Note: every value here is a machine-learned estimate of the named method's result; none was calculated or measured. Some random noise has been added.

With exchange and correlation described by estimated HSE06, the binding energy for the first-neighbour pair formed by one B atom adsorbed on the sheet and a single C adatom in monolayer MoSe2 (remark: all defects neutral) is 0.4 eV.
[estimated r2SCAN] The segregation energy (final minus initial energy as the dopant leaves the semiconductor interior for the best interface site) for one C atom in an interstitial position at the boundary between Ge(001) and a film of PtGe2 (remark: an idealized interface) is -2.1 eV.
If estimated HSE06 is used for Si occupying one Ge site as a nearest neighbour of a single Ge vacancy in GeO2 (P3121), the resulting pair stabilization energy (energy saved by combining two neutral defects into a neutral complex) is 2.2 eV.
Using estimated r2SCAN, we find that the solute segregation energy (energy with the dopant at its preferred interface site less that with it in the semiconductor) for interstitial Zr at the interface of Si(111) with an overlayer of Au (remark: an idealized interface) is about -3.5 eV.
We report the estimated HSE06 pairing energy (isolated neutral defects minus neutral pair, positive if bound) for the first-neighbour pair formed by one F atom in an interstitial position and an interstitial F atom in germanium as about 1.14 eV.
Question: For the nearest-neighbour pair of the B-on-Ge substitution and Na at an interstitial site in GeO2 (P42/mnm), what is the pair binding energy (neutral charge states, negative if unbound) in estimated HSE06? Answer: 4.7 eV.
The estimated r2SCAN value of the bulk-to-interface transfer energy (dopant energy at the best interface site minus that in the semiconductor) for ZrGe2 (C49) on Ge(111) with an interstitial Nb atom at the interface (remark: an idealized interface) is -2.48 eV.
The estimated HSE06 data give the binding energy (separated minus paired, all defects neutral) for an extra Fe atom between lattice sites paired with Nb on the Ga sublattice at nearest-neighbour distance in GaAs as 1.46 eV.
The work of separation for Tl(0001) in contact with Pd2Si(0001) (Fe2P structure) across an interface containing 3.5 F atoms per square nanometre (remark: this method has passed no lab check, and failed one on pairs that react), according to estimated r2SCAN+rVV10, is about 1.5 J/m².
For the binding energy for F on the O sublattice and the Re-on-Al substitution side by side in θ-Al2O3 (remark: all defects neutral), the estimated HSE06 value is about 0.40 eV.
